Formula  Symmetry  System  Functional  Remark  Result
junction between β-Al₁.₂₅In₀.₂₅Ga₀.₅O₃ and β-Al₁.₂₅In₀.₅Ga₀.₂₅O₃, coherently strained to (−201)-oriented β-In₀.₅Ga₁.₅O₃  -  -  an ML model of a dielectric-dependent hybrid+SOC  this method failed a lab check  CBO (β-Al₁.₂₅In₀.₅Ga₀.₂₅O₃ relative to β-Al₁.₂₅In₀.₂₅Ga₀.₅O₃) 0.01 eV
La₃Si  P4₂/n  -  ML-DFT-PBEsol  -  ρ(300 K) 314 μΩ·cm
Sn₂SrCdCu₄S₈  P-42m  Cu interstitial migration, ion charge: 1, path: the easiest  ML-r2SCAN on a learned potential's paths  -  migration barrier 0.16 eV
amorphous Mg52Si48 oxynitride with 17% N  -  -  ML-DFT-r2SCAN  a learned potential made the glass  DC dielectric constant 8.1
K2Na4Ca3Te2S4  C2/c  -  ML-r2SCAN+rVV10  -  bulk modulus B0 34.0 GPa
Mn₄Ta₃Hf  P4/mmm  (312) face  ML-DFT-r2SCAN  -  electron work function 3.96 eV
MgAl2Se4  R-3m  at 300 K  ML-r2SCAN+rVV10  -  isotopically pure lattice thermal conductivity 11.3 W m⁻¹ K⁻¹
junction between Ga₀.₁₈₇₅In₀.₈₁₂₅N and Al₀.₃₁₂₅In₀.₆₈₇₅As, coherently strained to (001)-oriented InAs  -  -  ML-HSE06+SOC  this method failed a lab check  VBO (In₀.₈₁₂₅Ga₀.₁₈₇₅N relative to In₀.₆₈₇₅Al₀.₃₁₂₅As) -0.14 eV
Ge–Sb–Se–S glass (19 at.% Ge, 10 at.% Sb, 58 at.% Se and 13 at.% S)  -  -  ML-r2SCAN+D3  a learned potential made the glass  estimated bandgap without tail states 1.78 eV
cubic CdSe (110)/tetragonal MnAl (001)  -  -  ML-r2SCAN+rVV10  this method failed a lab check  ideal work of separation 1.73 J/m^2
Mn7Au2S8  Pnn2  -  ML-DFT-r2SCAN  -  effective mass (holes) 2.75 m₀
ZnPt₃  I4₁/acd  -  ML-DFT-r2SCAN  -  unscreened plasma frequency 4.50 eV
GaAsO₄  P2₁/c  at 300 K  ML-DFT-r2SCAN  -  isotopically pure lattice thermal conductivity 14.7 W m⁻¹ K⁻¹
hexagonal GaS (0001)/orthorhombic MgTe₂O₅ (010) stack  -  -  ML-r2SCAN+rVV10 with HSE06 band edges  -  VBO (GaS relative to MgTe₂O₅) 0.10 eV
HfMnAg₉Sb₄Pd₉  I-4m2  -  ML-DFT-r2SCAN  -  formation energy -0.27 eV per atom
Al₂PdCa  P4/mmm  -  ML-DFT-PBEsol  -  G-modulus 38.8 GPa